Estimates for ideal, clean interfaces

hexagonal CaP (10-10)/orthorhombic LaFeO3 (100) stack / ML-predicted r²SCAN+rVV10 / work of separation: 1.48 J/m²
monoclinic Pd7Se2 (001)/orthorhombic Bi2SiO5 (100) stack / ML-predicted r²SCAN+rVV10 (remark: this method failed a lab check: work of separation) / work of separation: 1.31 J/m²
rhombohedral CsICl2 (01-12)/trigonal SnS2 (0001) stack / ML-predicted r²SCAN+rVV10 / work of separation: 0.14 J/m²
CaCu5-type YCo5 (10-10)/cubic NbN (100) stack / ML-predicted r²SCAN+rVV10 / work of separation: 3.17 J/m²